# Properties predicted by machine learning for materials that may not exist (not simulated directly)

ML-r²SCAN run on Zn2Ba8P in P4/mmm, #123 finished: imaginary part of the relative permittivity at 633 nm = 8.2
ML-r²SCAN run on Ba2Li8Hf3O15 in P3m1, #156 finished: vibrational contribution to the free energy at 600 K = -47 meV/atom
ML-r²SCAN run on Hf8Ag7Rh in P4/nmm, #129 finished: Θ_D from the first moment of the phonon DOS = 218 K
ML-r²SCAN run on YCu8Ga2 in C2/m, #12 finished: unscreened Drude plasma frequency ħω_p = 5.08 eV
ML-r²SCAN+rVV10 run on tin(100) bonded to matlockite-type bismuth oxychloride (001) finished: equilibrium interfacial distance d_0 = 3.27 angstrom
ML-r²SCAN run on Sr5Ga5Ge3H13 in P-31c, #163, T = 300 K finished: phonon frequency below which 90% of the heat is carried = 99 cm-1
ML-r²SCAN+rVV10 run on MnPt3O8 in R-3m, #166 finished: vibrational contribution to the free energy at 1000 K = -165 meV/atom
ML-r²SCAN+rVV10 run on AuTe2S in P-1, #2 finished: volume-normalised absorption cross-section of a small spherical particle in water over 700–1350 nm = 4.42 μm²/μm³
ML-r²SCAN+U run on AlBiO5 in C2/c, #15, T = 300 K finished: four-phonon scattering as a percentage of all scattering of heat-carrying phonons = 10.6
ML-r²SCAN run on RuBa7 in Fm-3m, #225 finished: reflectance at 450 nm = 52.8 %
ML-r²SCAN run on Co3Ni3B2W6 in R3, #146 finished: ZPVE = 43.0 meV/atom
ML-r²SCAN+rVV10 run on AgGeTe2 in R-3m, #166 finished: spectral width of the hyperbolic regime = 0.000 eV